According to ML-r2SCAN+rVV10, ZrIrCu4 in #216 has an estimated band gap of 0.00 eV.
At the ML-RPBE level, Ba7Sr2Ag2 (31-3) in #8 shows an adsorption energy of H by RPBE of -0.60 eV.
At the ML-r2SCAN+rVV10 level, Cmce P(010) on F-43m GaP(110) (remark: this method failed a lab check) shows a work of separation of 0.29 J/m².
At the ML-DFT-r2SCAN level, an amorphous SiO2/HfO2 stack with an oxide layer whose cations are 75% titanium and 25% germanium (remark: a learned potential made the glass; this method failed a lab check; the HfO2 is largely crystalline) shows a threshold shift of -0.081 V.
At the ML-r2SCAN+U level, RbCeMgBr6 in P-31c shows an electron effective mass of 48 m_e.
According to ML-r2SCAN+rVV10, a Cmcm BaPd(010)/I4/mcm CuAl2(101) stack (remark: this method failed a lab check) has a work of separation of 1.47 J/m².
At the ML-HSE06+SOC level, the interface of InGaAs (In fraction 0.9375) with AlGaSb (Al fraction 0.25), strained to AlAs0.1875Sb0.8125 (110) (remark: this method failed a lab check) shows a hole barrier from the first layer into the second of -0.55 eV.
At the ML-r2SCAN+U level, CuCd2CrO6 in #12 shows a shear modulus of 24.2 GPa.